{"compound": "amorphous SiO₂/HfO₂ with a mixed-oxide dipole layer (50% B, 50% Sm, 3.6×10¹⁴ cations/cm²)", "method": "ML-DFT (r2SCAN)", "remark": "a learned potential made the glass; this method failed a lab check; the HfO2 is largely crystalline", "threshold shift [V]": -0.336}
{"compound": "amorphous SiO₂/HfO₂ stack with an oxide layer whose cations are 50% scandium and 50% magnesium", "method": "ML-DFT (r2SCAN)", "remark": "a learned potential made the glass; this method failed a lab check; the HfO2 is largely crystalline", "threshold shift [V]": -0.258}
{"compound": "orthorhombic BeGeN₂", "space_group": "No. 33", "system": "neutral missing N atom (V_N), N-rich", "method": "ML-r²SCANh", "formation energy [eV]": 4.08}
{"compound": "bilayer CaBr2", "method": "ML-r²SCAN+rVV10", "remark": "this method failed a lab check", "work of separation [J/m²]": 0.173}